Approximate values: calculated results with some random noise added.

Property: energy of segregation to the interface from within Si₀.₇₅Ge₀.₂₅; system: the Si/Si₀.₇₅Ge₀.₂₅(001) heterostructure with Mg replacing an interfacial Ge or Si atom (areal density 1.66 × 10¹⁴ cm⁻²) (remark: the alloy is an ordered stand-in); approximate HSE06 hybrid DFT value: about -0.1 eV.
Estimated dopant energy in bulk Ge relative to bulk Si₀.₂₅Ge₀.₇₅ for Ga in place of Ge or Si at the interface of Ge on Si0.25Ge0.75(001) (1.59×10¹⁴ per cm²) (remark: the alloy is an ordered stand-in) (approximate r2SCAN meta-GGA): -0.2 eV.
Approximate r²SCAN+rVV10 with HSE06 band edges valence-band offset (ZrSe₂ minus Mo₀.₅W₀.₅S₂) for the 2D heterostructure MoₓW₁₋ₓS₂ (x = 0.5)/ZrSe₂ (remark: this method failed a lab check: barrier for holes): about -0.3 eV.
The table lists the approximate r²SCAN with HSE06 band edges p-type barrier height for a ScRh/AlSb(001) stack (remark: this method failed its lab check) as about 1.01 eV.
In the approximate HSE06 hybrid DFT description of the Ca-Ca pair (Ca_{Zr}–Ca_{Zr}) in baddeleyite (ZrO₂) (remark: the host may rearrange around Ca_Zr–Ca_Zr(+1); a lower state of Ca_Zr–Ca_Zr(+1) may be missing; the host may rearrange around Ca_Zr–Ca_Zr(0)), the trap level E_t − E_v (+/0) is 0.3 eV.
Question: For BaTiO₃(100) (Amm2) deposited on Pb₂ZrTiO₆(110) (I4mm) [perovskite (100)], what is the valence-band offset (BaTiO₃ minus Pb₂ZrTiO₆) in approximate r²SCAN+rVV10 with HSE06 band edges? Answer: -0.86 eV.
If approximate HSE06 hybrid DFT is used for Sᵢ diffusion in ordered zinc blende InGaAs₂ (q = 0), the resulting E_m in the (0 0 1) plane is about 0.64 eV.
The energy of segregation to the interface from within In₀.₅Ga₀.₅As that approximate r2SCAN meta-GGA assigns to the copper interstitial at the interface between In₀.₅Al₀.₅As and the In₀.₅Ga₀.₅As(001) substrate (areal density 1.44 × 10¹⁴ cm⁻²) is -0.03 eV.
The approximate HSE06 hybrid DFT result for the association energy (neutral defects, energy released on pairing) of a silicon–oxygen divacancy (V_{Si}–V_{O}) in tetragonal ZrSiO₄ (I4₁/amd, No. 141) (remark: v_O–v_Si can rearrange into a lower defect; v_Si(0) can rearrange into a lower defect; the host may rearrange around v_Si(0); v_Si can rearrange into a lower defect) is about 6.26 eV.
In this work, the diffusion activation energy Q for the Pd–vacancy pair moving on the Ta sublattice in bcc Ta at the approximate r2SCAN meta-GGA level is about 3.90 eV.
Estimated lowest obtained energy ΔE_min at 3.8 Å defect spacing and charge -3, measured from the closest-pair configuration for Li on Be's site next to a vacancy of Be in wurtzite BeO (P63mc) (remark: Li_Be–v_Be can rearrange into a lower defect) (approximate r2SCAN meta-GGA): -0.41 eV.
Our approximate r²SCAN+rVV10 with HSE06 band edges estimate of the valence-band offset (InSe minus Nd₂O₂Se) for InSe(0001) (R3m) deposited on Nd₂O₂Se(0001) (P3̄m1) (remark: 4f levels left out) is about -1.58 eV.
The approximate r2SCAN meta-GGA value of the association energy ((Sn_{Ge}-Oᵢ)⁰ from Sn_{Ge}⁰ + Oᵢ⁰, energy released on pairing) for the O-Sn pair (Oᵢ–Sn_{Ge}) in zinc blende SiGe (F4̄3m, No. 216, ordered arrangement of the alloy atoms) (remark: Sn_Ge–O_i(0) can rearrange into a lower defect; Sn_Ge(0) can rearrange into a lower defect) is 0.1 eV.
When I4/mmm MoSi2(001) on Pnma Sr3GeO(010) (remark: this method failed a lab check: a barrier's change between two metals on one substrate) is treated with approximate r²SCAN+rVV10 with HSE06 band edges, the n-type barrier height is about 1.4 eV.
Entry for Ru migration by the interstitial mechanism in CdTe (F-43m, zinc-blende, charge +2, unpaired electrons: 4) (remark: The search reached its limit of time before it had tried every likely hop, so a lower path is likelier than usual): approximate r2SCAN meta-GGA 3D migration barrier = about 0.07 eV.
With exchange and correlation described by approximate r²SCAN+rVV10 with HSE06 band edges, the conduction-band offset (GaSe minus SnSe₂) for the 2D heterostructure GaSe/SnSe₂ is 1.55 eV.
